In place of calculations or measurements, all entries below give a machine-learned model's estimate of what the named method would yield. Some random noise has been added.

If surrogate DFT-r2SCAN is used for a single Hf interstitial at the interface of TaGe2 (CrSi2 type) on Ge(110) (remark: an idealized interface), the resulting dopant segregation energy (best interface site relative to the semiconductor interior, negative if the interface is preferred) is -3.45 eV.
The surrogate DFT-r2SCAN value of the dopant segregation energy for Mo3Si (A15) on Si(110) with an interstitial Cr atom at the interface (remark: an idealized interface) is about -2.45 eV.
Our surrogate DFT-r2SCAN estimate of the interface segregation energy (referenced to the dopant inside the semiconductor, negative if the best interface site attracts it) for HfOs (relaxed from COD 1523505) on Si(110) with a substitutional B atom at the interface (remark: an idealized interface) is -1.16 eV.
The interface segregation energy (referenced to the dopant inside the semiconductor, negative if the best interface site attracts it) that surrogate DFT-r2SCAN assigns to an interstitial Fe atom placed at the WGe2-on-Ge(111) interface (remark: an idealized interface) is -1.8 eV.
